Estimates only: a machine-learned model predicted what each named method would give, and no value below is a calculation or measurement. Some random noise has been added.

Entry for substitutional bismuth on the Ge site at the plane of contact between Ag3Sn and germanium(100) (remark: an idealized interface): ML-estimated r2SCAN segregation energy per atom (most stable interface position minus a position inside the semiconductor) = about -1.4 eV.
ML-estimated r2SCAN segregation energy (negative when the best interface site is more stable than a site inside the semiconductor) for interstitial manganese at the buried interface of zirconium carbide (rock salt)-covered silicon(110) (remark: an idealized interface): about -1.7 eV.
Modelling interstitial silver where zirconium monogermanide (FeB type) meets SiGe(100) (remark: an idealized interface) with ML-estimated r2SCAN, one finds that the dopant segregation energy (best interface site relative to the semiconductor interior, negative if the interface is preferred) is -1.98 eV.
The ML-estimated r2SCAN functional places the dopant segregation energy (best interface site relative to the semiconductor interior, negative if the interface is preferred) for an extra molybdenum atom between lattice sites at the interface that silicon(100) forms with a-Hf0.5Zr0.5O1.45N0.36 (remark: an idealized interface; a learned potential made the glass) at -0.4 eV.
The minimum segregation energy (interface minus semiconductor interior, at the most favourable site) obtained with ML-estimated r2SCAN for interstitial silver at the gadolinium monosilicide (FeB type)/silicon(110) interface (remark: an idealized interface) is -3.12 eV.
Estimated bulk-to-interface segregation energy for the Cl_i defect at the boundary between silicon(111) and a film of tungsten diboride (remark: an idealized interface) (ML-estimated r2SCAN): about -2.6 eV.
For an interstitial silver atom sitting between the IrGe film and the silicon(111) surface (remark: an idealized interface), the ML-estimated r2SCAN segregation energy per dopant atom is -2.7 eV.
If ML-estimated r2SCAN is used for the silver interstitial at an interface site in the nickel monoboride/silicon(100) stack (remark: an idealized interface), the resulting segregation energy (dopant energy at the best interface site minus that inside the semiconductor) is -2.7 eV.
Here the dopant segregation energy (best interface site relative to the semiconductor interior, negative if the interface is preferred) for an extra copper atom between lattice sites at the junction of palladium monotelluride and SiGe(100) (remark: an idealized interface) is given by ML-estimated r2SCAN as -1.7 eV.
Going by ML-estimated r2SCAN, the dopant segregation energy for aluminum on the Si sublattice in the interfacial region of a-Al2Mg2O5/silicon(100) (remark: an idealized interface; a learned potential made the glass) should be -1.3 eV.
Within the ML-estimated r2SCAN approximation, the interfacial dopant segregation energy for the manganese interstitial sitting between the bismuth film and the silicon(111) surface (remark: an idealized interface) takes the value -0.76 eV.
The ML-estimated r2SCAN value of the minimum segregation energy (interface minus semiconductor interior, at the most favourable site) for zinc substituting for Si placed at the Ni3Sn4-on-silicon(100) interface (remark: an idealized interface) is about -1.6 eV.
The table lists the ML-estimated r2SCAN interface segregation energy (referenced to the dopant inside the semiconductor, negative if the best interface site attracts it) for substitutional antimony sitting between the Ca5Ge3 (relaxed from COD 1525750) film and the silicon(100) surface (remark: an idealized interface) as about -1.3 eV.
